{"formula": "amorphous Si61Al24Ta15 oxynitride with 10% N", "xc": "an ML model of a learned potential", "specific mass [g/cc]": 3.23}
{"formula": "amorphous Se32Ge21S47", "xc": "an ML model of a learned potential", "specific mass [g/cc]": 2.93}
{"formula": "amorphous Al46Si42Sr12 oxynitride with 8% N", "xc": "an ML model of a learned potential", "specific mass [g/cc]": 2.87}
{"formula": "amorphous 67.5SiO2·18.5La2O3·13.9Y2O3", "xc": "an ML model of a learned potential", "specific mass [g/cc]": 4.21}
{"formula": "amorphous As14Sb9Te39Se38", "xc": "an ML model of a learned potential", "specific mass [g/cc]": 5.14}
{"formula": "amorphous Al0.74Ta0.26O1.461N0.199", "xc": "an ML model of a learned potential", "specific mass [g/cc]": 4.70}
{"formula": "amorphous 67SiO2·24.9SrO·5.4La2O3·2.7Ta2O5", "xc": "an ML model of a learned potential", "specific mass [g/cc]": 3.55}
{"formula": "amorphous As18Sb70Te12", "xc": "an ML model of a learned potential", "specific mass [g/cc]": 5.91}
{"formula": "amorphous Ge14Sb18Se68", "xc": "an ML model of a learned potential", "specific mass [g/cc]": 4.58}
{"formula": "amorphous 38.9Al2O3·43.1SiO2·18.1TiO2", "xc": "an ML model of a learned potential", "specific mass [g/cc]": 2.74}
{"formula": "amorphous 51.5La2O3·48.5SiO2", "xc": "an ML model of a learned potential", "specific mass [g/cc]": 5.27}
{"formula": "amorphous Si67Y33 oxynitride with 38% N", "xc": "an ML model of a learned potential", "specific mass [g/cc]": 3.63}
{"formula": "amorphous Si0.92Ta0.04Sc0.04O1.172N0.552", "xc": "an ML model of a learned potential", "specific mass [g/cc]": 2.85}
{"formula": "amorphous Si0.79Sc0.12Al0.09O1.241N0.436", "xc": "an ML model of a learned potential", "specific mass [g/cc]": 2.66}
{"formula": "amorphous Sc0.42Si0.36Y0.22O1.533N0.098", "xc": "an ML model of a learned potential", "specific mass [g/cc]": 3.69}
{"formula": "amorphous Ga9As5S86", "xc": "an ML model of a learned potential", "specific mass [g/cc]": 2.31}
{"formula": "amorphous Ge38S14Te48", "xc": "an ML model of a learned potential", "specific mass [g/cc]": 4.91}
{"formula": "amorphous 78.8SiO2·21.2Sc2O3", "xc": "an ML model of a learned potential", "specific mass [g/cc]": 2.65}
{"formula": "amorphous 59.1MgO·33.3SiO2·7.5La2O3", "xc": "an ML model of a learned potential", "specific mass [g/cc]": 3.51}
{"formula": "amorphous Si79Ta21 oxynitride with 28% N", "xc": "an ML model of a learned potential", "specific mass [g/cc]": 3.68}
{"formula": "amorphous Al54Sc29Te17 oxide", "xc": "an ML model of a learned potential", "specific mass [g/cc]": 3.67}
{"formula": "amorphous Si0.51La0.36Al0.13O0.896N0.573", "xc": "an ML model of a learned potential", "specific mass [g/cc]": 4.38}
{"formula": "amorphous Ga8Ge37Si12Te35S8", "xc": "an ML model of a learned potential", "specific mass [g/cc]": 4.70}
{"formula": "amorphous 88.3SiO2·11.7Y2O3", "xc": "an ML model of a learned potential", "specific mass [g/cc]": 2.77}